| Compound | Symmetry | Case | Method | Remark | Result |
|---|---|---|---|---|---|
| amorphous As42Be34Sc24 oxide | - | - | ML-r²SCAN | a learned potential made the glass | formation energy -2.7 eV/atom |
| Mg<sub>2</sub>GeSiP<sub>4</sub> | P2<sub>1</sub> | - | ML-DD-r²SCANH with spin-orbit coupling | - | predicted band gap 2.4 eV |
| AlSb/In<sub>0.375</sub>Al<sub>0.625</sub>As<sub>0.25</sub>Sb<sub>0.75</sub> heterostructure, pseudomorphic on GaAs(001) | - | - | ML-HSE06 + spin-orbit coupling | this method failed a lab check | electron barrier from the first layer into the second 0.1 eV |
| α-Ga<sub>2</sub>O<sub>3</sub>(0001) covered by Er<sub>3</sub>Si<sub>5</sub> | - | - | ML-r²SCAN | - | interface energy -4.4 J/m² |
| (0001) KRb3In6Ga2O14 surface | P-31m | - | ML-r²SCAN | - | ionization energy 2.4 eV |
| Sn(100) in contact with YF<sub>3</sub>(111) | - | - | ML-r²SCAN+rVV10 | this method failed a lab check | work of separation 0.4 J/m² |
| β-Al<sub>x</sub>In<sub>1−x</sub>GaO<sub>3</sub> (x = 0.75)/β-Al<sub>1.5</sub>In<sub>0.25</sub>Ga<sub>0.25</sub>O<sub>3</sub> heterostructure, pseudomorphic on β-Al<sub>0.75</sub>In<sub>0.25</sub>GaO<sub>3</sub>(001) | - | - | an ML model of a dielectric-dependent hybrid + spin-orbit coupling | this method failed a lab check | electron barrier from the first layer into the second 0.4 eV |
| Si<sub>1−x</sub>Ge<sub>x</sub> (x = 0.03125)/Si heterostructure, pseudomorphic on Si<sub>0.21875</sub>Ge<sub>0.78125</sub>(001) | - | - | ML-HSE06 + spin-orbit coupling | this method failed a lab check | electron barrier from the first layer into the second 0.0 eV |
| tetragonal MoO<sub>2</sub>(100)/trigonal GeO<sub>2</sub>(10-10), lattice match 2 | - | - | ML-r²SCAN+rVV10 | this method failed a lab check | work of separation 2.6 J/m² |
| NaCl(100)/BaSe(100) | - | - | ML-r²SCAN+rVV10 with HSE06 band edges | - | valence offset (film less substrate) -2.7 eV |
| Th3PoO8 | Cm | temperature: 300 | ML-r²SCAN | - | mean lattice thermal conductivity with one isotope of each element at 300 K by the Boltzmann equation in r2SCAN 2.9 W/(m K) |
| Hf | I4/mmm | dilute Rh solute | ML-r²SCAN | - | heat of solution from its element -0.7 eV |